Learned estimates of DFT results for materials that may not exist:

* vanadium copper silicide (VCuSi) (space group P6_3/mmc, No. 194): ML-r2SCAN daylight through a 10 nm film 23.2 %